Values estimated by a neural network for possibly hypothetical materials

Cu5PdGa4 (P4/mmm); ML-r²SCAN; bulk elastic modulus 137 GPa
Ga2SrAs2O (Pmn21); ML-r²SCAN; bulk elastic modulus 60 GPa